{"formula": "Na3Li2Zn3Ti4O12", "sg": "C2/m", "xc": "ML-r2SCAN+U", "remark": "without LO-TO splitting", "highest zone-center phonon [cm-1]": 683}